Surrogate-model predictions

[ML-estimated r²SCAN+rVV10] NbAs (001) [I41md] on AlInN2 (110) [Pmc21] [wurtzite (10-10)] (remark: this method failed a lab check: work of separation): work of separation = 2.96 J/m²
[ML-estimated r²SCAN+rVV10] PrCd (110) [Pm-3m] on TiN (100) [Fm-3m]: work of separation = 1.49 J/m²
[ML-estimated r²SCAN+rVV10] TaP (001) [I41md] on Pt2Ge3 (201) [Pnma]: work of separation = 3.89 J/m²
[ML-estimated r²SCAN+rVV10] HfC (001) covered by Be (0001) (remark: this method has passed no lab check, and failed one on pairs that react): work of separation = 2.14 J/m²
[ML-estimated r²SCAN+rVV10] MgAl2Se4 (0001) [R-3m] on YOF (01-12) [R-3m]: work of separation = 0.4 J/m²
[ML-estimated r²SCAN+rVV10] YRh2 (111) [Fd-3m] on Os (10-11) [P63/mmc]: work of separation = 4.44 J/m²
[ML-estimated r²SCAN+rVV10] P42/mnm CoGa3(001) on Pm-3m VRh3(100): work of separation = 4.55 J/m²
[ML-estimated r²SCAN+rVV10] Zr2Se (110) [Pnnm] on Ac (111) [Fm-3m]: work of separation = 1.95 J/m²
[ML-estimated r²SCAN+rVV10] Pm-3n Nb3Sn(100) on R3m NiS(11-20): work of separation = 3.53 J/m²
[ML-estimated r²SCAN+rVV10] Ru (10-10) [P63/mmc] on CaMoO4 (101) [I41/a] (remark: this method failed a lab check: work of separation): work of separation = 1.2 J/m²
[ML-estimated r²SCAN+rVV10] ScPd3 (100) [Pm-3m] on FePt (001) [P4/mmm]: work of separation = 4.5 J/m²
[ML-estimated r²SCAN+rVV10] YP (100) [Fm-3m] on KSmS2 (10-14) [R-3m] (remark: this method failed a lab check: work of separation): work of separation = 0.5 J/m²